Li2CdSiTe2O2 in C2, at 300 K by ML-r2SCAN meta-GGA → κ_L along c 2.2 W/m-K
CdSiN2 in Pna21, at 300 K by ML-r2SCAN meta-GGA → κ_L along c 26 W/m-K
Ca2 In1 O6 Ta1 in No. 146, 300 K by ML-r2SCAN meta-GGA → κ_L along c 6 W/m-K
Ag2 Al1 O4 Sc1 in No. 164, 300 K by ML-r2SCAN+U → κ_L along c 24 W/m-K